Estimates for ideal, clean interfaces

formula  method  remark  result
fcc Pd (100) on top of cubic YB₁₂ (110)  ML-estimated r2SCAN+rVV10  -  work of separation per unit area 4.1 J/m^2
cubic V₃Sn (100) on top of monoclinic BiVO₄ (110)  ML-estimated r2SCAN+rVV10  this method failed a lab check: work of separation  work of separation per unit area 2.1 J/m^2
hexagonal PdTe (10-10) on top of hexagonal LaGa₂ (10-12)  ML-estimated r2SCAN+rVV10  -  work of separation per unit area 2.1 J/m^2
monoclinic TiO (201) on top of hexagonal PtSb (10-10)  ML-estimated r2SCAN+rVV10  -  work of separation per unit area 2.1 J/m^2
Heusler Co₂MnSn (100) on top of C15 PrMg₂ (110)  ML-estimated r2SCAN+rVV10  -  work of separation per unit area 3.1 J/m^2
hexagonal NbN (10-10) on top of monoclinic ZrTe₃ (10-1)  ML-estimated r2SCAN+rVV10  -  work of separation per unit area 0.5 J/m^2
C40 TaGe₂ (10-10) on top of perovskite LaLuO₃ (100)  ML-estimated r2SCAN+rVV10  this method failed a lab check: work of separation  work of separation per unit area 1.8 J/m^2
I-42d CdSnAs2(100) on I-4 Cu2ZnGeTe4(100)  ML-estimated r2SCAN+rVV10  -  work of separation per unit area 1.6 J/m^2
P4/mmm TiAl(101) on R-3c CaCO3(10-14)  ML-estimated r2SCAN+rVV10  this method failed a lab check: work of separation  work of separation per unit area 1 J/m^2
P63/mmc PdTe(10-10) on Pm-3m ScF3(110)  ML-estimated r2SCAN+rVV10  this method failed a lab check: work of separation  work of separation per unit area 0.3 J/m^2
α-SnWO₄ (010) on top of cubic Ba₂MgWO₆ (111)  ML-estimated r2SCAN+rVV10  -  work of separation per unit area 1.1 J/m^2
AuCu3-type TmIn₃ (100) on top of orthorhombic AuSn₄ (010)  ML-estimated r2SCAN+rVV10  -  work of separation per unit area 1.6 J/m^2
L21 Co₂FeAl (100) on top of CsCl-type NdZn (100)  ML-estimated r2SCAN+rVV10  -  work of separation per unit area 3.5 J/m^2
hexagonal HfB₂ (11-20) on top of C15 YPt₂ (100)  ML-estimated r2SCAN+rVV10  -  work of separation per unit area 4 J/m^2
Pm-3m Pd3Sn(100) on Fm-3m BaO(100)  ML-estimated r2SCAN+rVV10  this method failed a lab check: work of separation  work of separation per unit area 1.2 J/m^2
Cmcm BaPd(111) on Cmcm HfGe2(001)  ML-estimated r2SCAN+rVV10  -  work of separation per unit area 1.7 J/m^2
P42/mnm MoO2(100) on Fm-3m Rh(111)  ML-estimated r2SCAN+rVV10  -  work of separation per unit area 1.9 J/m^2
CsCl-type NdHg (111) on top of 4H SiC (0001)B  ML-estimated r2SCAN+rVV10  this method failed a lab check: work of separation  work of separation per unit area 3.5 J/m^2
Imm2 Cu2SnTe3(010) on I4/mmm Nd2O2Te(103)  ML-estimated r2SCAN+rVV10  this method failed a lab check: work of separation  work of separation per unit area 0.5 J/m^2
orthorhombic SrV₂O₆ (100) on top of tetragonal CdZnTe₂ (100) [zincblende (110)]  ML-estimated r2SCAN+rVV10  -  work of separation per unit area 0.2 J/m^2
TiN(001) on Nb2C(01−11) (anti-CdI2 structure)  ML-estimated r2SCAN+rVV10  this method has passed no lab check, and failed one on pairs that react  interface separation energy 2.9 J/m^2
orthorhombic Sr₃As₄ (110) on top of cubic PbS (100)  ML-estimated r2SCAN+rVV10  -  work of separation per unit area 0.7 J/m^2
orthorhombic HfSi₂ (010) on top of fcc Au (110)  ML-estimated r2SCAN+rVV10  -  work of separation per unit area 3 J/m^2
Fm-3m Au(110) on P42/mnm V8N(100)  ML-estimated r2SCAN+rVV10  -  work of separation per unit area 3.9 J/m^2
P-3m1 Ag2BaS2(0001) on P4/nmm BaHBr(001)  ML-estimated r2SCAN+rVV10  -  work of separation per unit area 0.4 J/m^2
hexagonal La (0001) on top of trigonal SrMg₂N₂ (0001)  ML-estimated r2SCAN+rVV10  this method failed a lab check: work of separation  work of separation per unit area 1.3 J/m^2
hexagonal TaSi₂ (10-10) on top of hexagonal CuS (0001)  ML-estimated r2SCAN+rVV10  -  work of separation per unit area 2.5 J/m^2
I4/mmm NbGa3(101) on P42/mmc PtS(112)  ML-estimated r2SCAN+rVV10  this method failed a lab check: work of separation  work of separation per unit area 2.5 J/m^2
CsCl-type LiTl (110) on top of ilmenite-type CaSnO₃ (01-12)  ML-estimated r2SCAN+rVV10  this method failed a lab check: work of separation  work of separation per unit area 1.2 J/m^2
C15 YPt₂ (111) on top of fcc Cu (111)  ML-estimated r2SCAN+rVV10  -  work of separation per unit area 3.1 J/m^2
Ta-terminated Ta₂AlC (0001) with a Nb (110) overlayer  ML-estimated r2SCAN+rVV10  this method has passed no lab check, and failed one on pairs that react  interface separation energy 5.3 J/m^2
MoSi2-type TaNi₂ (001) on top of tetragonal Mo₅Si₃ (110)  ML-estimated r2SCAN+rVV10  -  work of separation per unit area 4.8 J/m^2